Surrogate-model predictions for possibly hypothetical materials (not simulated directly).

Crystal	Space group	Theory	Result
Y2Rh3ZnP4	P-4m2	ML-DFT-r2SCAN	R(650 nm) 44 %
HfFeSc	I4mm	ML-DFT-r2SCAN	ε″ (interband, 3 eV) 16